Approximate values from a learned model for possibly hypothetical materials (not simulated directly).

[ML-r2SCAN] amorphous Ta0.45Sr0.36Ti0.19Ox (remark: a learned potential made the glass): DC dielectric constant = 16.4
[ML-r2SCAN] amorphous Al77Si12Hf11 oxide (remark: a learned potential made the glass): DC dielectric constant = 9.0